{"compound": "AtBrCa", "space_group": "C2/m, #12", "method": "ML-r2SCAN+rVV10", "effective mass of holes [m_e]": 1.10}
{"compound": "Fe3V(PO4)4", "space_group": "Cmcm", "method": "ML-r2SCAN+U", "effective mass of holes [m_e]": 13.5}
{"compound": "FeH7Na3", "space_group": "P42/mnm, #136", "method": "ML-DFT-r2SCAN", "effective mass of holes [m_e]": 27.6}
{"compound": "As2Fe2K2MnO10", "space_group": "Imm2, #44", "method": "ML-r2SCAN+U", "effective mass of holes [m_e]": 7.5}
{"compound": "KIn3F10", "space_group": "Pmma", "method": "ML-DFT-r2SCAN", "effective mass of holes [m_e]": 9.6}
{"compound": "O6SbSnV", "space_group": "P42nm, #102", "method": "ML-r2SCAN+U", "effective mass of holes [m_e]": 15.4}
{"compound": "F6K2MgZn", "space_group": "P4/mmm, #123", "method": "ML-DFT-r2SCAN", "effective mass of holes [m_e]": 1.98}
{"compound": "C13H11F2NO", "space_group": "P-1, #2", "method": "ML-r2SCAN+rVV10", "effective mass of holes [m_e]": 9.7}
{"compound": "RbH13C23N6O3", "space_group": "R3m", "method": "ML-r2SCAN+rVV10", "effective mass of holes [m_e]": 4.9}
{"compound": "Ba3HfSi2O9", "space_group": "P21/c", "method": "ML-DFT-r2SCAN", "effective mass of holes [m_e]": 8.1}
{"compound": "F7Na3Zr", "space_group": "Cm, #8", "method": "ML-r2SCAN+U", "effective mass of holes [m_e]": 11.9}
{"compound": "CoF16KPd2Sn2", "space_group": "Pmn21, #31", "method": "ML-r2SCAN+U", "effective mass of holes [m_e]": 14.1}
{"compound": "In2MgP4Sn", "space_group": "I-42m, #121", "method": "ML-r2SCAN+rVV10", "effective mass of holes [m_e]": 0.58}
{"compound": "Ag3Bi3Te8Zr", "space_group": "R-3m, #166", "method": "ML-r2SCAN+rVV10", "effective mass of holes [m_e]": 0.198}
{"compound": "K3Y2BiS6", "space_group": "C2/m", "method": "ML-r2SCAN+rVV10", "effective mass of holes [m_e]": 1.76}
{"compound": "C8H9N3O", "space_group": "P-1, #2", "method": "ML-r2SCAN+rVV10", "effective mass of holes [m_e]": 7.0}
{"compound": "O8OsV3Zn2", "space_group": "C2/m, #12", "method": "ML-r2SCAN+U", "effective mass of holes [m_e]": 3.04}
{"compound": "Cs2GeO12Te3", "space_group": "R-3m, #166", "method": "ML-DFT-r2SCAN", "effective mass of holes [m_e]": 3.3}
{"compound": "HfLaO5Sb", "space_group": "R32, #155", "method": "ML-r2SCAN+rVV10", "effective mass of holes [m_e]": 2.01}
{"compound": "InPbO2Br", "space_group": "P21/m", "method": "ML-r2SCAN+rVV10", "effective mass of holes [m_e]": 1.50}
{"compound": "Rb6PuNpO8", "space_group": "Pmm2", "method": "ML-DFT-r2SCAN", "effective mass of holes [m_e]": 18.0}
{"compound": "Sr2RhVO6", "space_group": "I4/m", "method": "ML-r2SCAN+U", "effective mass of holes [m_e]": 2.57}
{"compound": "Ge2Nb3Rb9Se17Te5", "space_group": "C2/c, #15", "method": "ML-r2SCAN+rVV10", "effective mass of holes [m_e]": 5.3}
{"compound": "Al2As2Cs2O9", "space_group": "P-1, #2", "method": "ML-DFT-r2SCAN", "effective mass of holes [m_e]": 11.5}
{"compound": "O6Sr2TaY", "space_group": "Fm-3m, #225", "method": "ML-DFT-r2SCAN", "effective mass of holes [m_e]": 2.05}
{"compound": "Ca2F17IrLaLu2", "space_group": "Pc, #7", "method": "ML-DFT-r2SCAN", "effective mass of holes [m_e]": 27.0}
{"compound": "C10H9Cl3N2", "space_group": "C2/c, #15", "method": "ML-r2SCAN+rVV10", "effective mass of holes [m_e]": 7.4}
{"compound": "BC3NSi3", "space_group": "R3m, #160", "method": "ML-DFT-r2SCAN", "effective mass of holes [m_e]": 0.72}
{"compound": "Cs2NaIrF6", "space_group": "Pm", "method": "ML-DFT-r2SCAN", "effective mass of holes [m_e]": 27.3}
{"compound": "C18H10N2S2", "space_group": "Pmn21, #31", "method": "ML-r2SCAN+rVV10", "effective mass of holes [m_e]": 4.7}
{"compound": "C13H8Br2O", "space_group": "Ccc2, #37", "method": "ML-DFT-r2SCAN", "effective mass of holes [m_e]": 6.6}
{"compound": "Br8NaRbTl2", "space_group": "C2/m, #12", "method": "ML-r2SCAN+U+rVV10", "effective mass of holes [m_e]": 2.90}